Machine-learning estimates, not calculations

{"formula": "2H-tungsten diselenide", "sg": "P63/mmc, hexagonal", "case": "pair made of an oxygen-for-selenium substitution and the lithium interstitial (O_Se–Li_i)", "xc": "ML-estimated DFT-HSE06", "binding energy of the complex ((O_Se–Li_i)[+1] formed from O_Se[0] + Li_i[+1], positive means attraction) [eV]": 0.01}
{"formula": "α-alumina", "sg": "R-3c, rhombohedral", "case": "pair made of a boron-for-aluminum substitution and a tin-for-aluminum substitution (BAl–SnAl)", "xc": "surrogate DFT-HSE06", "binding energy of the complex (Fermi energy at the valence band edge, positive means attraction) [eV]": -0.33}
{"formula": "2H-molybdenum disulfide", "sg": "P63/mmc, hexagonal", "case": "pair made of a rhenium-for-molybdenum substitution and the copper interstitial (Re_Mo–Cu_i)", "xc": "ML-predicted DFT-HSE06", "binding energy of the complex (neutral defects, positive means attraction) [eV]": 0.47}
{"formula": "bixbyite indium oxide", "sg": "Ia-3, cubic", "case": "pair made of a copper-for-indium substitution and the nitrogen interstitial (Cu_In–N_i)", "xc": "surrogate DFT-HSE06", "binding energy of the complex (Fermi energy at mid-gap, positive means attraction) [eV]": 2.6}
{"formula": "Cu2O", "sg": "Pn-3m", "case": "P on O's site next to interstitial Na", "xc": "estimated DFT-HSE06", "binding energy of the complex (neutral defects, positive means attraction) [eV]": 2.16}
{"formula": "monoclinic ZrO2", "sg": "P21/c", "case": "In on Zr's site next to interstitial N", "xc": "estimated DFT-HSE06", "binding energy of the complex ((In_Zr–N_i)[+2] formed from In_Zr[-1] + N_i[+3], positive means attraction) [eV]": 1.22}
{"formula": "alpha-quartz SiO2", "sg": "P3221", "case": "Br on O's site next to Zr on Si's site", "xc": "ML-DFT-HSE06", "binding energy of the complex (neutral defects, positive means attraction) [eV]": 0.83}
{"formula": "zinc-blende Si0.5Ge0.5", "case": "pair made of an oxygen-for-silicon substitution and the lithium interstitial (O_Si–Li_i), alloy with ordered site occupancy", "xc": "ML-estimated DFT-HSE06", "binding energy of the complex ((O_Si–Li_i)[-1] formed from O_Si[-2] + Li_i[+1], positive means attraction) [eV]": 1.54}
{"formula": "ordered Hf0.5Zr0.5O2", "sg": "Pc, monoclinic", "case": "pair made of a zinc-for-hafnium substitution and a zirconium-site vacancy (ZnHf–VZr), alloy with ordered site occupancy", "xc": "surrogate DFT-HSE06", "binding energy of the complex (Fermi energy at mid-gap, positive means attraction) [eV]": -0.77}
{"formula": "gallium nitride", "case": "pair made of a phosphorus-for-nitrogen substitution and a titanium-for-gallium substitution (PN–TiGa)", "xc": "ML-estimated DFT-HSE06", "binding energy of the complex (Fermi energy at the conduction band edge, positive means attraction) [eV]": 0.19}
{"formula": "silicon", "case": "pair made of a substitutional silver impurity and a substitutional nitrogen impurity (AgSi–NSi)", "xc": "surrogate DFT-HSE06", "binding energy of the complex ((Ag_Si–N_Si)[+1] formed from Ag_Si[0] + N_Si[+1], positive means attraction) [eV]": 1.61}
{"formula": "cubic BAs", "sg": "F-43m", "case": "Na on B's site next to a vacancy of As", "xc": "surrogate DFT-HSE06", "binding energy of the complex ((Na_B–V_As)[+1] formed from Na_B[0] + V_As[+1], positive means attraction) [eV]": 2.86}
{"formula": "m-hafnium oxide", "case": "pair made of an aluminum-for-hafnium substitution and a selenium-for-oxygen substitution (AlHf–SeO)", "xc": "ML-predicted DFT-HSE06", "binding energy of the complex ((Al_Hf–Se_O)[+1] formed from Al_Hf[-1] + Se_O[+2], positive means attraction) [eV]": 2.2}
{"formula": "4H-silicon carbide", "case": "pair made of a tellurium-for-carbon substitution and the silicon self-interstitial (Te_C–Si_i)", "xc": "ML-predicted DFT-HSE06", "binding energy of the complex ((Te_C–Si_i)[+2] formed from Te_C[+2] + Si_i[0], positive means attraction) [eV]": 0.06}
{"formula": "CuAu-I ordered In0.5Ga0.5As", "case": "pair made of a niobium-for-gallium substitution and a zinc-for-indium substitution (NbGa–ZnIn), alloy with ordered site occupancy", "xc": "surrogate DFT-HSE06", "binding energy of the complex (Fermi energy at the valence band edge, positive means attraction) [eV]": 0.54}
{"formula": "hexagonal germanium dioxide", "case": "pair made of a calcium-for-germanium substitution and a phosphorus-for-oxygen substitution (CaGe–PO)", "xc": "ML-estimated DFT-HSE06", "binding energy of the complex ((Ca_Ge–P_O)[-1] formed from Ca_Ge[-2] + P_O[+1], positive means attraction) [eV]": 2.51}
{"formula": "sinoite (disilicon dinitride oxide)", "case": "pair made of a chlorine-for-nitrogen substitution and a fluorine-for-oxygen substitution (ClN–FO)", "xc": "surrogate DFT-HSE06", "binding energy of the complex ((Cl_N–F_O)[+1] formed from Cl_N[0] + F_O[+1], positive means attraction) [eV]": 1.74}
{"formula": "β-Ga2O3", "sg": "C2/m", "case": "As on Ga's site next to Si on O's site", "xc": "surrogate DFT-HSE06", "binding energy of the complex (Fermi energy at the conduction band edge, positive means attraction) [eV]": 1.54}
{"formula": "aluminum nitride", "case": "pair made of a phosphorus-for-aluminum substitution and a nitrogen-site vacancy (PAl–VN)", "xc": "estimated DFT-HSE06", "binding energy of the complex ((P_Al–V_N)[+2] formed from P_Al[+2] + V_N[0], positive means attraction) [eV]": 0.98}
{"formula": "rutile titanium dioxide", "sg": "P42/mnm, tetragonal", "case": "pair made of the beryllium interstitial and the iron interstitial (Be_i–Fe_i)", "xc": "ML-DFT-HSE06", "binding energy of the complex ((Be_i–Fe_i)[+1] formed from Be_i[+1] + Fe_i[0], positive means attraction) [eV]": 0.11}
{"formula": "rutile tin dioxide", "sg": "P42/mnm, tetragonal", "case": "pair made of a barium-for-tin substitution and the carbon interstitial (Ba_Sn–C_i)", "xc": "ML-DFT-HSE06", "binding energy of the complex (Fermi energy at the conduction band edge, positive means attraction) [eV]": 1.89}
{"formula": "InGaZnO4", "sg": "P2/m", "case": "Te on O's site next to interstitial Co, an ordered alloy", "xc": "ML-DFT-HSE06", "binding energy of the complex (Fermi energy at the conduction band edge, positive means attraction) [eV]": 0.18}
{"formula": "ceria (CeO2)", "case": "pair made of a zinc-for-cerium substitution and the beryllium interstitial (Zn_Ce–Be_i)", "xc": "ML-estimated DFT-HSE06", "binding energy of the complex ((Zn_Ce–Be_i)[+2] formed from Zn_Ce[0] + Be_i[+2], positive means attraction) [eV]": 1.1}
{"formula": "wurtzite ZnO", "sg": "P63mc", "case": "Al on Zn's site next to B on Zn's site", "xc": "surrogate DFT-HSE06", "binding energy of the complex (Fermi energy at the valence band edge, positive means attraction) [eV]": -0.49}
{"formula": "cubic yttrium oxide", "case": "pair made of a strontium-for-yttrium substitution and the nitrogen interstitial (Sr_Y–N_i)", "xc": "ML-DFT-HSE06", "binding energy of the complex ((Sr_Y–N_i)[-3] formed from Sr_Y[-1] + N_i[-2], positive means attraction) [eV]": -0.4}
{"formula": "cubic diamond (carbon)", "case": "pair made of a substitutional palladium impurity and the fluorine interstitial (Pd_C–F_i)", "xc": "ML-DFT-HSE06", "binding energy of the complex ((Pd_C–F_i)[-3] formed from Pd_C[-2] + F_i[-1], positive means attraction) [eV]": -0.46}
{"formula": "tetragonal strontium titanate", "case": "pair made of a barium-for-titanium substitution and a strontium-site vacancy (BaTi–VSr)", "xc": "ML-estimated DFT-HSE06", "binding energy of the complex (Fermi energy at the conduction band edge, positive means attraction) [eV]": 0.22}
{"formula": "beta-Si3N4", "sg": "P63/m", "case": "P on N's site next to interstitial O", "xc": "estimated DFT-HSE06", "binding energy of the complex (Fermi energy at the conduction band edge, positive means attraction) [eV]": -0.18}
{"formula": "gallium arsenide", "case": "pair made of a copper-for-gallium substitution and a niobium-for-gallium substitution (CuGa–NbGa)", "xc": "ML-DFT-HSE06", "binding energy of the complex ((Cu_Ga–Nb_Ga)[-1] formed from Cu_Ga[-2] + Nb_Ga[+1], positive means attraction) [eV]": 0.67}
{"formula": "diamond-cubic Ge", "sg": "Fd-3m", "case": "C on Ge's site next to Mg on Ge's site", "xc": "surrogate DFT-HSE06", "binding energy of the complex (neutral defects, positive means attraction) [eV]": 0.76}
{"formula": "h-BN", "sg": "P63/mmc", "case": "Mo on B's site next to interstitial K", "xc": "estimated DFT-HSE06", "binding energy of the complex (Fermi energy at mid-gap, positive means attraction) [eV]": 0.42}
{"formula": "gallium phosphide", "case": "pair made of a beryllium-for-gallium substitution and a carbon-for-phosphorus substitution (BeGa–CP)", "xc": "ML-DFT-HSE06", "binding energy of the complex (neutral defects, positive means attraction) [eV]": -0.41}